Estimates for ideal, clean interfaces

| Crystal | Functional | Work of separation [J/m²] |
|---|---|---|
| TiSb2 (112) deposited on SrHg (100) | estimated r2SCAN+rVV10 | 1.8 |